Output of a DFT surrogate

Compound  Theory  Remark  Metal gate effective work function [eV]
amorphous ZrO2/Co3Ni interface  ML-DFT-r2SCAN  a learned potential made the glass; this method failed a lab check  4.37
amorphous HfO2/largely disordered Mg3In interface  ML-DFT-r2SCAN  a learned potential made the glass; this method failed a lab check  3.33
amorphous HfO2/crystalline HfNbC2 interface  ML-DFT-r2SCAN  a learned potential made the glass; this method failed a lab check  4.02
TcZr on amorphous HfO2  ML-DFT-r2SCAN  a learned potential made the glass; this method failed a lab check  3.64
CuZn on amorphous ZrO2  ML-DFT-r2SCAN  a learned potential made the glass; this method failed a lab check  3.95
amorphous Al2O3/CoTc interface, interfacial oxygen 4.5 nm⁻²  ML-DFT-r2SCAN  a learned potential made the glass; this method failed a lab check  5.05
amorphous Al2O3/largely disordered Zr3Cu interface  ML-DFT-r2SCAN  a learned potential made the glass; this method failed a lab check  3.66
amorphous ZrO2/crystalline HfZrN2 interface  ML-DFT-r2SCAN  a learned potential made the glass; this method failed a lab check  3.63
amorphous Al2O3/BiLa interface  ML-DFT-r2SCAN  a learned potential made the glass; this method failed a lab check  3.36
amorphous SiO2/Ag3Ca interface  ML-DFT-r2SCAN  a learned potential made the glass; this method failed a lab check  3.18
amorphous HfO2/crystalline Zr3ScN4 interface  ML-DFT-r2SCAN  a learned potential made the glass; this method failed a lab check  3.40
amorphous Al2O3/Ta3Hf interface, interfacial oxygen 2 nm⁻²  ML-DFT-r2SCAN  a learned potential made the glass; this method failed a lab check  3.84
amorphous Al2O3/crystalline Zr3ScN4 interface, interfacial oxygen 2 nm⁻²  ML-DFT-r2SCAN  a learned potential made the glass; this method failed a lab check  3.92
amorphous ZrO2/Be3Ta interface, interfacial oxygen 7 nm⁻²  ML-DFT-r2SCAN  a learned potential made the glass; this method failed a lab check  3.77
amorphous ZrO2/Cd3Ru interface  ML-DFT-r2SCAN  a learned potential made the glass; this method failed a lab check  3.87
amorphous HfSiO4/crystalline Mo3ScN4 interface, interfacial oxygen 7 nm⁻²  ML-DFT-r2SCAN  a learned potential made the glass; this method failed a lab check  5.44
crystalline YZrN2 on amorphous Al2O3  ML-DFT-r2SCAN  a learned potential made the glass; this method failed a lab check  3.07
amorphous HfO2/Be3W interface  ML-DFT-r2SCAN  a learned potential made the glass; this method failed a lab check  3.66
amorphous Al2O3/AuPt interface  ML-DFT-r2SCAN  a learned potential made the glass; this method failed a lab check  5.21
amorphous ZrO2/IrMo interface, interfacial oxygen 7 nm⁻²  ML-DFT-r2SCAN  a learned potential made the glass; this method failed a lab check  5.06
Zr3Rh on amorphous HfO2  ML-DFT-r2SCAN  a learned potential made the glass; this method failed a lab check  3.49
amorphous HfO2/crystalline ZrCaC2 interface  ML-DFT-r2SCAN  a learned potential made the glass; this method failed a lab check  3.38
amorphous Al2O3/Ni3Bi interface, interfacial oxygen 7 nm⁻²  ML-DFT-r2SCAN  a learned potential made the glass; this method failed a lab check  5.21
amorphous HfSiO4/crystalline Ru3Si interface, interfacial oxygen 7 nm⁻²  ML-DFT-r2SCAN  a learned potential made the glass; this method failed a lab check  5.60
amorphous HfO2/Mg3Mo interface  ML-DFT-r2SCAN  a learned potential made the glass; this method failed a lab check  3.30
amorphous HfO2/MgMo interface  ML-DFT-r2SCAN  a learned potential made the glass; this method failed a lab check  3.32
amorphous HfO2/crystalline AgZr interface  ML-DFT-r2SCAN  a learned potential made the glass; this method failed a lab check  3.57
amorphous ZrO2/crystalline Nb3Au interface, interfacial oxygen 4.5 nm⁻²  ML-DFT-r2SCAN  a learned potential made the glass; this method failed a lab check  3.88
amorphous HfO2/crystalline CdRh interface, interfacial oxygen 7 nm⁻²  ML-DFT-r2SCAN  a learned potential made the glass; this method failed a lab check  5.65
amorphous HfO2/crystalline YZn interface, interfacial oxygen 2 nm⁻²  ML-DFT-r2SCAN  a learned potential made the glass; this method failed a lab check  3.42
amorphous HfO2/largely disordered Ru3Pb interface, interfacial oxygen 7 nm⁻²  ML-DFT-r2SCAN  a learned potential made the glass; this method failed a lab check  5.32
crystalline AuMo on amorphous HfO2  ML-DFT-r2SCAN  a learned potential made the glass; this method failed a lab check  4.38